Estimates for ideal, clean interfaces

[ML-estimated r2SCAN+rVV10] Pm-3m PdCu3(100) on Cmcm NbB(010): interface separation energy = 4.06 J/m2
[ML-estimated r2SCAN+rVV10] cubic Ir(110)/hexagonal LaCu2(10-10): interface separation energy = 4.67 J/m2
[ML-estimated r2SCAN+rVV10] Pnma CaSnO3(001) on P31c Si3N4(10-10): interface separation energy = 3.03 J/m2
[ML-estimated r2SCAN+rVV10] cubic CoSi2(111)/rhombohedral Y2C(0001): interface separation energy = 3.81 J/m2
[ML-estimated r2SCAN+rVV10] Al(111)/zircon-type YPO4(100) interface (remark: this method failed a lab check: a work of adhesion's change between two substrates): work of interfacial separation per unit area = 0.6 J/m2
[ML-estimated r2SCAN+rVV10] monoclinic Ni3Sn4(001)/hexagonal VB2(10-12): interface separation energy = 3.26 J/m2
[ML-estimated r2SCAN+rVV10] hexagonal Ru7B3(11-20)/cubic antiperovskite Ca3PN(110) (remark: this method failed a lab check: work of separation): interface separation energy = 2.64 J/m2
[ML-estimated r2SCAN+rVV10] Cmcm CrB(111) on C2/m In2Ge2O7(110) (remark: this method failed a lab check: work of separation): interface separation energy = 1.55 J/m2